Estimates for ideal, clean interfaces

With ML-estimated r²SCAN+rVV10, we obtain for Fd-3m LaRh2(110) on top of Pnma Ca3SiO(001) (remark: this method failed a lab check: work of separation) a W_sep of 1.88 J/m².

Calculations on Pnma Ca2Si(100) on P42/mnm TiO2(100) with ML-estimated r²SCAN+rVV10 yield a W_sep of 1.2 J/m².

Calculations on Zr(0001) on Ni2Si(210) with ML-estimated r²SCAN+rVV10 (remark: this method has passed no lab check, and failed one on pairs that react) yield a W_sep of 4.24 J/m².

Calculations on Fm-3m Au(100) on top of F-43m YPtSb(100) with ML-estimated r²SCAN+rVV10 (remark: this method failed a lab check: work of separation) yield a W_sep of 2.28 J/m².